Estimates for ideal, clean interfaces

crystal	theory	remark	result
HoTl(100) grown on InN(11-20)	estimated r2SCAN+rVV10	this method failed a lab check: work of separation	work per unit area to separate the interface into two free surfaces 3.01 J/m2
Nb2C(201) grown on LiPd(10-10)	estimated r2SCAN+rVV10	-	work per unit area to separate the interface into two free surfaces 3.45 J/m2
Zr(0001) on Al-ended Ti2AlN(0001) (211 MAX structure)	estimated r2SCAN+rVV10	this method has passed no lab check, and failed one on pairs that react	reversible work per unit area to separate the interface into two free surfaces 3.41 J/m2
Pm-3m LaSn3(111) on Cmcm InI(010)	estimated r2SCAN+rVV10	this method failed a lab check: work of separation	work per unit area to separate the interface into two free surfaces 0.55 J/m2
Pt2Si(112) grown on TaMoN(001)	estimated r2SCAN+rVV10	-	work per unit area to separate the interface into two free surfaces 1.88 J/m2
BaO2(001) grown on ZnGeP2(100)	estimated r2SCAN+rVV10	-	work per unit area to separate the interface into two free surfaces 1.93 J/m2
ZnSe(110) grown on NiO(100)	estimated r2SCAN+rVV10	-	work per unit area to separate the interface into two free surfaces 0.57 J/m2
GaP(100) grown on AlInP2(001) [zincblende (100)]	estimated r2SCAN+rVV10	-	work per unit area to separate the interface into two free surfaces 2 J/m2
I4/mmm Gd2BiO2(001) on P-43m Cu3NbSe4(110)	estimated r2SCAN+rVV10	this method failed a lab check: work of separation	work per unit area to separate the interface into two free surfaces 1.75 J/m2
Zr3O(10-11) grown on tetragonal MoO2(001)	estimated r2SCAN+rVV10	-	work per unit area to separate the interface into two free surfaces 3.67 J/m2
Gd2BiO2(001) grown on CuRhO2(10-14)	estimated r2SCAN+rVV10	this method failed a lab check: work of separation	work per unit area to separate the interface into two free surfaces 3.8 J/m2
Y2BiO2(001) grown on TbHg(111)	estimated r2SCAN+rVV10	-	work per unit area to separate the interface into two free surfaces 2.19 J/m2
SrMoO4(112) grown on KLaO2(10-14)	estimated r2SCAN+rVV10	-	work per unit area to separate the interface into two free surfaces 0.77 J/m2
Ir(111) on a Sn-terminated CaSnO3(010) substrate	estimated r2SCAN+rVV10	this method failed a lab check: a work of adhesion's change between two substrates	reversible work per unit area to separate the interface into two free surfaces 2.04 J/m2
Zr5Si3(10-10) grown on CoB(210)	estimated r2SCAN+rVV10	-	work per unit area to separate the interface into two free surfaces 4.04 J/m2
CuTe(001) grown on CdCN2(11-20)	estimated r2SCAN+rVV10	this method failed a lab check: work of separation	work per unit area to separate the interface into two free surfaces 0.38 J/m2
P4/mmm NbRu(101) on Fm-3m InTe(110)	estimated r2SCAN+rVV10	-	work per unit area to separate the interface into two free surfaces 2.35 J/m2
Pm-3m MgPd(100) on Pm-3n W(100)	estimated r2SCAN+rVV10	-	work per unit area to separate the interface into two free surfaces 4.29 J/m2
LaZn(110) grown on BaSnO3(110)	estimated r2SCAN+rVV10	this method failed a lab check: work of separation	work per unit area to separate the interface into two free surfaces 2.92 J/m2
Ni(001) on a NbSi2(11−21) substrate	estimated r2SCAN+rVV10	this method has passed no lab check, and failed one on pairs that react	reversible work per unit area to separate the interface into two free surfaces 4.64 J/m2
NaBr(100) grown on Na2HgO2(001)	estimated r2SCAN+rVV10	-	work per unit area to separate the interface into two free surfaces 0.25 J/m2
Ta(100) grown on CoSi2(111)	estimated r2SCAN+rVV10	-	work per unit area to separate the interface into two free surfaces 4.47 J/m2
LaCu2(0001) grown on monoclinic BiVO4(010)	estimated r2SCAN+rVV10	this method failed a lab check: work of separation	work per unit area to separate the interface into two free surfaces 2.4 J/m2
Ag(111) on an YF3(010) substrate	estimated r2SCAN+rVV10	this method failed a lab check: a work of adhesion's change between two substrates	reversible work per unit area to separate the interface into two free surfaces 0.39 J/m2